{"compound": "Fe2Re3Ge3", "space_group": "P63/mcm", "method": "ML-r2SCAN", "lowest Drude plasma frequency [eV]": 1.91}
{"compound": "ZrSiSb5", "space_group": "Pbca", "method": "ML-r2SCAN", "dip position in the reflection spectrum [nm]": 521}
{"compound": "TiTlLiF6", "space_group": "P-31c", "method": "ML-r²SCAN shifted to the HSE06 gap", "optical anisotropy Δn in the long-wavelength limit": 0.0063}
{"compound": "Al2Cu2Si", "space_group": "Pmmn", "method": "ML-r2SCAN", "abs. cross section per particle volume (small sphere in water, 700–1350 nm) [μm²/μm³]": 3.83}
{"compound": "ScPtCu4In2", "space_group": "P4/mmm", "method": "ML-r2SCAN", "bulk-to-shear modulus ratio": 3.10}
{"compound": "ZnTe(001) contacted by NiGa", "method": "ML-r²SCAN with HSE06 band edges", "remark": "this method failed a lab check", "Schottky barrier to the valence band [eV]": 0.76}
{"compound": "Mn2Ti3ZrTeO11", "space_group": "P-31m", "method": "ML-r²SCAN+U", "electron effective mass along the c axis [m_0]": 3.3}
{"compound": "Sr3InPt4Ba2", "space_group": "P-4m2", "method": "ML-r²SCAN+rVV10", "minimum unscreened plasma energy over polarizations [eV]": 2.14}
{"compound": "Ru3Ca3GeAs2", "space_group": "P-4m2", "method": "ML-r2SCAN", "elastic constant C13 [GPa]": 49}
{"compound": "BiCoMg2O6", "space_group": "P1", "method": "ML-r²SCAN+U and HSE06", "absolute value of the hydrostatic piezoelectric charge coefficient [pC/N]": 2.59}
{"compound": "a-As14P7Se79", "method": "ML-r²SCAN+rVV10", "remark": "a learned potential made the glass", "average number of nearest neighbors per atom": 2.2}
{"compound": "Rb2Mn2ZnSn2GeO10", "space_group": "P-1", "method": "ML-r²SCAN+U", "F_vib including zero-point energy at 1000 K [meV atom⁻¹]": -269}
{"compound": "Rh4LaSi4", "space_group": "I4/m", "method": "ML-r2SCAN", "bulk resistivity × electron mean free path [×10⁻¹⁶ Ω m²]": 21.0}
{"compound": "Ni3Sc4Sb8", "space_group": "I-42m", "method": "ML-r²SCAN+rVV10", "dip position in the reflection spectrum [nm]": 478}
{"compound": "CoWP2O8", "space_group": "P21/m", "method": "ML-r²SCAN+U", "width of the largest phonon bandgap [cm-1]": 187}
{"compound": "NbSc3O6", "space_group": "Ia-3", "method": "ML-r2SCAN", "total magnetic moment per atom [Bohr magnetons per atom]": 0.000}